Estimated by a model fitted to DFT

Ti₂InN(0001)/BaPd(010) was studied in ML-predicted r²SCAN+rVV10, where its work of separation (WoS) equals 1.46 J/m².
Pd₂Si(0001) (Fe2P type) covered by Ag(111) was studied in ML-predicted r²SCAN+rVV10 (remark: this method has passed no lab check, and failed one on pairs that react), where its interfacial cleavage energy equals 2.29 J/m².